Values estimated by a neural network for materials that may not exist (not first-principles results).

[ML-HSE06 with spin–orbit coupling] interface of Ge₁₋ₓSnₓ (x = 0.125) with AlAs₁₋ₓPₓ (x = 0.75), strained to Si₀.₂₅Ge₀.₇₅ (110) (remark: this method failed a lab check): conduction-band edge of AlAs₀.₂₅P₀.₇₅ above that of Ge₀.₈₇₅Sn₀.₁₂₅ = 0.03 eV